Surrogate-model predictions

Calculations on interstitially diffusing Cr [+1] in silicon with ML-estimated r2SCAN yield a migration barrier of 0.86 eV.
Calculations on interstitial As diffusion in SiC (space group P63mc) (4H, charge -1) with ML-HSE06 yield a migration enthalpy of 1.74 eV.
Calculations on the Sr_Ge-V_Ge pair in the -4 charge state in germanium with ML-predicted r2SCAN yield a hopping barrier for long-range diffusion of 2.15 eV.
Calculations on gallium migration by the interstitial mechanism in AlAs (space group F-43m) (zinc-blende, charge +1) with ML-r2SCAN yield a migration barrier of 1.16 eV.
With surrogate r2SCAN, we obtain for C on interstitial sites with charge 0 in GeO2 (rutile) a migration barrier of 1.7 eV.
With ML-predicted r2SCAN, we obtain for migration of interstitial Pt in ZnSe (space group F-43m) (zinc-blende, charge +1) a rate-limiting migration barrier of 0.38 eV.
With estimated HSE06, we obtain for Br_i [-1] in bulk 2H-WSe2 a kinetic barrier to long-range diffusion of 1.16 eV.
With surrogate HSE06, we obtain for Cu interstitial [+2] in MgO (rock-salt) a migration barrier of 0.69 eV.
With ML-HSE06, we obtain for Si_int, q = +2 in Cu2O (space group Pn-3m) (cuprite) an activation energy for migration of 0.83 eV.
Calculations on the interstitial P atom in charge state +1 in wurtzite GaN with ML-predicted HSE06 yield a migration enthalpy of 1.25 eV.
Calculations on vacancy-mediated Fe_Zr (V_Zr partner) carrying total charge -5 in monoclinic ZrO2 with ML-HSE06 yield a rate-limiting migration barrier of 2.28 eV.
Calculations on P interstitial with charge +1 in In2O3 (bixbyite) with ML-HSE06 yield a migration enthalpy of 1.46 eV.